Q: What does ML-r2SCAN give for amorphous Ta47Nb32Bi21 oxide (remark: a learned potential made the glass)?
A: The zero-frequency dielectric constant is 22.6.

Q: What does ML-r²SCAN+rVV10 give for amorphous Zn24.3Sn11.5La6.8O57.4 (remark: a learned potential made the glass)?
A: The E is 100 GPa.